Estimates for ideal, clean interfaces

La(111) on a Li3PO4(110) substrate by estimated r2SCAN+rVV10 (remark: this method failed a lab check: a work of adhesion's change between two substrates) => W_sep 0.71 J/m²
R-3m RbSmS2(0001) on P-3m1 Ac2O3(0001) by estimated r2SCAN+rVV10 => W_sep 0.13 J/m²